Estimated by a model fitted to DFT

HfO2 (Pca21), substitutional Li on the Hf sublattice paired with an extra, interstitial Na atom
functional: surrogate HSE06
binding energy (attraction positive) for Li_Hf(0) + Na_i(+1) → Li_Hf–Na_i(+1): 0.9 eV